Formula; Symmetry; Functional; DOS at the Fermi level [per eV per atom]
Mg2CuN2; I4/mmm; ML-r²SCAN; 0.39
hexagonal V₃CoS₆; P6₃22; ML-r²SCAN; 0.33